Rough figures, taken from calculations and perturbed at random

4H-SiC, B_C-V_Si complex / approximate HSE06 (remark: B_C–v_Si(-2) can rearrange into a lower defect; B_C–v_Si can rearrange into a lower defect) / distance of the -2/-3 level below the conduction band 0.46 eV
m-HfO2, single Cu interstitial in the first coordination shell of Sn occupying one Hf site / approximate HSE06 / transition level below conduction band (+3/+2) 4.8 eV